Within ML-r2SCAN and r2SCAN+rVV10, SrPrCuSe3 [Cmcm, no. 63] is found to have an electronic dielectric constant of 6.85.

Within ML-HSE06, CsK3MgI6 [R-3c, no. 167] is found to have an electronic dielectric constant of 3.11.

Within ML-r2SCAN, PbSm2ZrO7 [Imma, no. 74] is found to have an optical dielectric constant calculated with r2SCAN of 4.70.

Within ML-r2SCAN and HSE06, SrNbSbO6 [P-31c, no. 163] is found to have an electronic dielectric constant of 3.54.

Ba6Sm2Al4O15 [P2/c] was studied in ML-r2SCAN, where its optical dielectric constant calculated with r2SCAN equals 3.57.

Within ML-HSE06, potassium aluminum tetrafluoride (KAlF4) [P4212, no. 90] is found to have an electronic dielectric constant of 1.89.

Gd5Ru2O12 [P63/mmc, no. 194] was studied in ML-r2SCAN, where its optical dielectric constant calculated with r2SCAN equals 5.81.

KDP (KDP) [I-42d, no. 122] was studied in ML-HSE06, where its electronic dielectric constant equals 2.18.

Within ML-HSE06, Hf9Sc2CdO25 [Ibam, no. 72] is found to have an electronic dielectric constant of 4.58.

Co2AsAuS3 [C2] was studied in ML-r2SCAN, where its electronic dielectric constant equals 18.4.

Within ML-PBEsol+U, V7Se8 [P-1] is found to have an electronic dielectric constant of 16.6.

Within ML-HSE06, LiCo(BaO4)Cl·2H2O [P21/m, no. 11] is found to have an electronic dielectric constant of 2.78.